Estimated by a model fitted to DFT

[estimated r2SCAN] wurtzite ZnO, interstitial F atom carrying total charge +1: long-range migration barrier = 1.51 eV
[surrogate HSE06] MgO (Fm-3m), La on Mg moving with a neighbouring V_Mg carrying total charge -1, rock-salt: migration barrier = 3.05 eV